Estimated by a model fitted to DFT

| formula | functional | remark | result |
|---|---|---|---|
| C15 MgCu2 (111)/rhombohedral Ni3Se2 (01-12) junction | ML-estimated r²SCAN+rVV10 | - | work of interfacial separation 1.57 J/m² |
| Fd-3m SrPd2(100) on P41212 SiO2(001) | ML-estimated r²SCAN+rVV10 | this method failed a lab check: work of separation | work of interfacial separation 2.15 J/m² |
| L10 NbIr (101)/cubic RhSi (111) junction | ML-estimated r²SCAN+rVV10 | - | work of interfacial separation 4.16 J/m² |
| I4/mmm MoSi2(101) on Fm-3m Pt(110) | ML-estimated r²SCAN+rVV10 | - | work of interfacial separation 4.67 J/m² |
| Pb (111) on a Ti-terminated 211 MAX-structured Ti2SnC (0001) substrate | ML-estimated r²SCAN+rVV10 | this method has passed no lab check, and failed one on pairs that react | work of separation (WoS) 2.62 J/m² |
| Fe(110) on Ti-ended Ti5Si3(0001) (Mn5Si3 structure) | ML-estimated r²SCAN+rVV10 | this method has passed no lab check, and failed one on pairs that react | work of separation (WoS) 4.16 J/m² |
| D022 NbGa3 (101)/trigonal Se (10-10) junction | ML-estimated r²SCAN+rVV10 | this method failed a lab check: work of separation | work of interfacial separation 1.93 J/m² |
| L10 NbIr (100)/orthorhombic Ca3SiO (100) junction | ML-estimated r²SCAN+rVV10 | this method failed a lab check: work of separation | work of interfacial separation 2.55 J/m² |
| P6/mmm LaZn5(10-10) on Pm-3m VIr3(100) | ML-estimated r²SCAN+rVV10 | - | work of interfacial separation 4.36 J/m² |
| rhombohedral Sr2NBr (0001)/trigonal SnSe2 (0001) junction | ML-estimated r²SCAN+rVV10 | - | work of interfacial separation 0.15 J/m² |
| hexagonal Ta2AlC (0001)/hexagonal Sc5Si3 (0001) junction | ML-estimated r²SCAN+rVV10 | - | work of interfacial separation 4.21 J/m² |
| Im-3m Ta(100) on P21/m TaSe3(10-1) | ML-estimated r²SCAN+rVV10 | - | work of interfacial separation 2.62 J/m² |
| Ce (001) on a zircon-structured HfSiO4 (101) substrate | ML-estimated r²SCAN+rVV10 | this method failed a lab check: a work of adhesion's change between two substrates | work of separation (WoS) 1.92 J/m² |
| cubic SrTiO3 (110)/chalcopyrite CaGeN2 (110) junction | ML-estimated r²SCAN+rVV10 | - | work of interfacial separation 1.25 J/m² |
| fcc Co (100)/orthorhombic PdSi (101) junction | ML-estimated r²SCAN+rVV10 | - | work of interfacial separation 3.73 J/m² |
| Fe (110) on a ζ-Fe2N-structured W2C (111) substrate | ML-estimated r²SCAN+rVV10 | this method has passed no lab check, and failed one on pairs that react | work of separation (WoS) 4.2 J/m² |